CaTiO3(001) grown on ScAuSn(110) by ML-r2SCAN+rVV10 -> potential step due to the interface dipole -0.90 eV
Ti5Cr3In2As5O30 [P4/nmm] by ML-r2SCAN -> stiffness coefficient c12 117 GPa
NpCa2N3 [No. 36] by ML-r2SCAN -> electron effective mass along c 3.6 m₀
V10SiAs2P3 [No. 9] by ML-r2SCAN -> rms band velocity at the Fermi level 1.81 ×10⁵ m/s
Zr7PO16 [No. 1] by ML-r2SCAN+U shifted to the HSE06 gap -> direct absorption coefficient at 589 nm 0.0 per μm
NaN4H12B [No. 9] by ML-r2SCAN + SOC -> r2SCAN+SOC band gap 5.90 eV
NaLi11F12 [No. 47] by ML-r2SCAN -> volume 8.91 Å3/atom
AlPd4Sc5 [No. 123] by ML-r2SCAN -> daylight transmittance of a 10 nm film 44.7 %